Approximate values from a learned model for real and hypothetical materials (not first-principles results).

Task: estimate the ML-r²SCAN+rVV10 result for K$_{3}$As$_{2}$Au$_{3}$Se$_{3}$ in Pc, no. 7.
Answer: incompressibility 23.5 GPa